## Cs2LiSc3F12 (P6_3/m, No. 176), F monovacancy
ML-r²SCAN with HSE06 band edges results
remark: further charges may be stable
(0/+) CTL above the VBM: 7.3 eV

## K2Sc2HfS6 (P-1, No. 2), H in an interstitial position
ML-HSE06 hybrid DFT results
remark: further charges may be stable
(0/+) CTL above the VBM: 2.1 eV

## CaAu2O4 (I4_1/a, No. 88), Cl-on-O substitution
ML-HSE06 hybrid DFT results
remark: further charges may be stable
(0/+) CTL above the VBM: 2.6 eV

## Cu2CdSiSeS3 (Cm), In on Cd's site
ML-DD-RSH-CAM results
remark: further charges may be stable
(0/+) CTL above the VBM: 2.1 eV

## TiSn3O8 (Immm), Mg on Sn's site
ML-DD-RSH-CAM results
remark: further charges may be stable
(0/+) CTL above the VBM: 1.4 eV

## Cu2CdSiTe2Se2 (Fmm2), Sm on Cd's site
ML-DD-RSH-CAM results
remark: further charges may be stable; 4f levels left out
(0/+) CTL above the VBM: 1.4 eV

## Na3AgO2 (Ibam), Sr on Ag's site
ML-HSE06 hybrid DFT results
remark: further charges may be stable
(0/+) CTL above the VBM: 2.1 eV

## CaB2C2 (I4/mcm, No. 140), C-on-B antisite defect
ML-DD-RSH-CAM results
remark: further charges may be stable
(0/+) CTL above the VBM: 0.9 eV

## K2ZnF4 (Pnma), interstitial Zn
ML-DD-RSH-CAM results
remark: further charges may be stable
(0/+) CTL above the VBM: 8.1 eV

## Ga3O3(PO4) (R3m, No. 160), Si-on-Ga substitution
ML-HSE06 hybrid DFT results
remark: further charges may be stable
(0/+) CTL above the VBM: 5.5 eV

## ZnH4C4O4 (C2/c), O vacancy
ML-DD-RSH-CAM results
remark: further charges may be stable
(0/+) CTL above the VBM: 4.2 eV

## ZnGa2SnN4 (I-4, No. 82), Y-on-Ga substitution
ML-HSE06 hybrid DFT results
remark: further charges may be stable
(0/+) CTL above the VBM: 0.0 eV

## CsAg5Te3 (P42/mnm), Sr on Ag's site
ML-HSE06 hybrid DFT results
remark: further charges may be stable
(0/+) CTL above the VBM: 0.5 eV

## BiTa3O9 (Pnma, No. 62), O monovacancy
ML-HSE06 hybrid DFT results
remark: further charges may be stable
(0/+) CTL above the VBM: 3.5 eV

## Cd4HgS5 (I-4), S on Cd's site
ML-HSE06 hybrid DFT results
remark: further charges may be stable
(0/+) CTL above the VBM: 0.7 eV

## Cs8KYZr3Sb8 (C2, No. 5), Se-on-Sb substitution
ML-r²SCAN+rVV10 with HSE06 band edges results
remark: further charges may be stable
(0/+) CTL above the VBM: 1.1 eV

## AlF3 (R-3c, No. 167), In in an interstitial position
ML-r²SCAN with HSE06 band edges results
remark: further charges may be stable
(0/+) CTL above the VBM: 8.2 eV

## BiScS3 (Pnma), interstitial Bi
ML-HSE06 hybrid DFT results
remark: further charges may be stable
(0/+) CTL above the VBM: 2.1 eV

## CdMoTeO6 (P-42_1m, No. 113), F-on-O substitution
ML-HSE06 hybrid DFT results
remark: further charges may be stable
(0/+) CTL above the VBM: 3.1 eV

## topaz-type Al2GeO4F2, Cl-on-O substitution
ML-r²SCAN with HSE06 band edges results
remark: further charges may be stable
(0/+) CTL above the VBM: 4.7 eV

## La2(SeO3)3 (Pnma, No. 62), F-on-O substitution
ML-r²SCAN with HSE06 band edges results
remark: further charges may be stable
(0/+) CTL above the VBM: 2.1 eV

## RaAl(BO3)F2 (P-62c, No. 190), Al monovacancy
ML-HSE06 hybrid DFT results
remark: further charges may be stable
(0/+) CTL above the VBM: 1.2 eV

## Pr3TaO4I6 (P6_3/m, No. 176), N-on-O substitution
ML-DD-RSH-CAM results
remark: further charges may be stable; 4f levels left out
(0/+) CTL above the VBM: 0.4 eV

## HgGa4Sb4Te (R3m, No. 160), Ce-on-Ga substitution
ML-HSE06 hybrid DFT results
remark: further charges may be stable
(0/+) CTL above the VBM: 0.1 eV